Machine-learned estimates follow: all values approximate what the named method would give, and none is a calculation or measurement. Some random noise has been added.

Modelling the vacancy-centred S2V cluster in Si (Fd-3m) with one Cr atom in an interstitial position attached with ML-estimated HSE06, one finds that the trap binding energy (last interstitial only, all species neutral, positive if trapped) is about 1.9 eV.
ML-estimated HSE06 | the 1NN complex of N on the O sublattice with one Te atom in place of a host O atom in BeO (P63mc) | binding energy (cost of moving the two defects far apart, all species neutral) | about 2.7 eV
Density functional theory with ML-estimated HSE06 puts the binding energy (energy released when two neutral defects form a neutral pair) for a pair of adjacent defects in orthorhombic Si2N2O comprising the Ag-on-N substitution and one Mo atom in place of a host Si atom at 2.5 eV.
Within ML-estimated HSE06, the incremental binding energy (separate cluster and interstitial minus the combined complex, all neutral) for Al at an interstitial site trapped by a vacant site bordered by three Al in substitutional positions in Ge comes to 3.1 eV.
Next is C occupying one Sr site next to one vanadium atom in an interstitial position in SrTiO3, where ML-estimated HSE06 puts the binding energy (drop in energy from two distant neutral defects to one neutral pair) at 4.6 eV.
Q: What is the ML-estimated HSE06 interstitial-to-cluster binding energy for the vacancy-centred Bi4V cluster in Si with a single Hf interstitial attached (remark: all defects neutral)? A: about 0.62 eV.
The ML-estimated HSE06 result for the pairwise binding energy of rutile TiO2 with the Cu_i defect sitting right next to a single F interstitial (remark: all defects neutral) is about 3.15 eV.
